Rough figures, taken from calculations and perturbed at random

approximate HSE06 run on monoclinic HfO2 in #14, Sc_{Hf}–La_{Hf} complex (remark: the host may rearrange around La_Hf–Sc_Hf(+1); a lower state of La_Hf–Sc_Hf(+1) may be missing; the host may rearrange around La_Hf–Sc_Hf(0)) finished: trap level E_t − E_v (+/0) = 0.98 eV